Estimated by a model fitted to DFT

| crystal | space group | system | functional | remark | (3+/2+) thermodynamic transition level below the conduction band edge [eV] |
|---|---|---|---|---|---|
| wurtzite AlN | P63mc, hexagonal | Sc_Al-As_N | surrogate HSE06 hybrid DFT | shallow levels aren't counted | 5.05 |